Calculated results with some random noise added

At the approximate HSE06 level, Y on Hf's site next to interstitial Cu in monoclinic HfO2 (space group P21/c) shows a binding energy (positive if they attract) (Y_Hf(-1) + Cu_i(+2) → Y_Hf–Cu_i(+1)) of 0.46 eV.

At the approximate HSE06 level, a chlorine atom occupying an oxygen site next to a sulfur atom occupying an oxygen site in β-Ga2O3 shows an energy gain upon Cl_O(+1) + S_O(0) → Cl_O–S_O(+1) of 0.36 eV.

At the approximate HSE06 level, C in place of one Si atom beside B replacing a Si atom in alpha-quartz SiO2 (space group P3221) shows a charge-conserving binding energy for B_Si(-1) + C_Si(0) → B_Si–C_Si(-1) of -0.36 eV.

According to approximate r2SCAN, Ar in interstitial configuration in charge state 0 in GeO2 (space group P3121) (α-quartz) has a hopping barrier for long-range diffusion (along [0 0 1]) of 0.54 eV.

At the approximate HSE06 level, the C_O-H_i pair in monoclinic ZrO2 (space group P21/c) shows an energy of the +1/-1 transition above the valence band top of 2.96 eV.

At the approximate r2SCAN level, the +4 state of Sn interstitial in SiC (3C) shows a migration barrier (in all three dimensions) of 4.88 eV.

According to approximate HSE06, mobile interstitial Si in charge state +2 in MoS2 (bulk 2H) has a hopping barrier for long-range diffusion (within the (0 0 1) plane) of 1.45 eV.

At the approximate HSE06 level, a vacancy on the gallium site paired with an extra, interstitial hydrogen atom in zinc-blende GaAs (space group F-43m) (remark: v_Ga–H_i can rearrange into a lower defect) shows a (0/-1) level measured from the valence band maximum of -0.1 eV.